a-Ni19Ta42Zr39 / ML-DFT-r2SCAN (remark: a learned potential made the glass) / formation energy: 0.03 eV atom⁻¹
CuMnGe16Se6 [R-3m] / ML-DFT-r2SCAN / estimated electronic band gap: 0.00 eV
Be5ScNa2Cs [Fd-3m] / ML-DFT-r2SCAN / shear modulus: 12.1 GPa
Y(0001)/In2O3(11−20) (corundum type) stack / ML-r2SCAN+rVV10 with HSE06 band edges / Φ_Bn: -0.68 eV
Al3Li4Si3O12Br [P-43n], for T = 300 K / ML-DFT-r2SCAN / k_L (no isotope scattering): 7.4 W/(m·K)
glassy As48Sn8Te44 / ML-r2SCAN+rVV10 (remark: a learned potential made the glass) / Young's modulus of elasticity: 22.5 GPa
Mo2CuInTa2O11 [P1] / ML-DFT-HSE06 / clamped-ion dielectric permittivity ε(∞): 6.28
Cd0.75Mg0.25S0.6875Te0.3125/GaAs0.25Sb0.75 on a (001) ZnTe substrate / ML-HSE06 + SOC (remark: this method failed a lab check) / barrier height for holes going from the first layer to the second layer: -1.27 eV
amorphous La55Mo16Se29 / ML-r2SCAN+rVV10 (remark: a learned potential made the glass) / density: 6.38 g/cm3
In0.6875Ga0.3125P/In0.875Al0.125As0.625Sb0.375 on a (001) InAs substrate / ML-HSE06 + SOC (remark: this method failed a lab check) / barrier height for electrons going from the first layer to the second layer: -0.11 eV
Rb2K5O2Br3 [I4/mmm] / ML-r2SCAN+rVV10 / hole mass: 1.72 m0
ZnMn3O13P3 [P2_1/m] / ML-r2SCAN+U / hole mass: 3.12 m0
CuBiLiSbS4 [P-1] / ML-DFT-r2SCAN / ε_elec from r2SCAN: 10.0
Zn2MgP2 [P-3m1], (10-10)-oriented surface / an ML model of the study of adsorption in HSE06 (starting from r2SCAN's structures) / energy of oxygen adsorption with the Heyd–Scuseria–Ernzerhof (HSE06) functional: 0.45 eV
HgZnTe2 [Pna21], (120) surface / ML-r2SCAN+rVV10 / surface energy γ: 0.29 J m-2
Hf3Si2 on GaSb(110) / ML-DFT-r2SCAN / interfacial energy γ: 0.96 J m-2
AuCu2Y6La3N12 [Cmcm], Zr incorporated on the Y sublattice (Zr_Y) / ML-DFT-HSE06 (remark: further charges may be stable) / transition level ε(+/0) measured from the VBM: 0.93 eV
Pd2Si(0001) [P-62m] deposited on Cr2AlC(10-10) [P6_3/mmc] / ML-r2SCAN+rVV10 (remark: this method failed a lab check) / work of separation per unit area: 2.47 J m-2
IrTiO4 [Pnnm], (120)-oriented surface / ML-RPBE / E_ads(O) from RPBE: 1.70 eV
Fe2Na6O9 [P2_1/c], neutral O vacancy defect (Vac_O), O-rich limit / ML-DFT-r2SCAN / ΔE_f: 0.45 eV
NiCaF6 [R-3], (11-26)-oriented surface / ML-DFT-r2SCAN / surface energy γ: 0.50 J m-2
amorphous Si75Mg14Zn11 oxide / ML-r2SCAN+rVV10 (remark: a learned potential made the glass) / formation energy: -2.85 eV atom⁻¹
CdZr2As [P2_1/m] / ML-DFT-r2SCAN / plasma frequency: 3.21 eV
CaMgSi2O6 [R-3] / ML-DFT-r2SCAN / K_0: 139 GPa